- non-crystalline Sr<sub>0.44</sub>Si<sub>0.38</sub>Ta<sub>0.18</sub>O<sub>1.65</sub>: ML-DFT (r2SCAN) (remark: a learned potential made the glass) ΔE<sub>form</sub> -3.14 eV/atom
- non-crystalline Si<sub>0.38</sub>Ta<sub>0.28</sub>Mg<sub>0.25</sub>Y<sub>0.09</sub>O<sub>1.845</sub>: ML-DFT (r2SCAN) (remark: a learned potential made the glass) ΔE<sub>form</sub> -3.02 eV/atom
- amorphous Si57Y32Ta11 oxynitride with 23% N: ML-DFT (r2SCAN) (remark: a learned potential made the glass) ΔE<sub>form</sub> -2.73 eV/atom
- amorphous Se74Al26 oxynitride with 27% N: ML-DFT (r2SCAN) (remark: a learned potential made the glass) ΔE<sub>form</sub> -1.54 eV/atom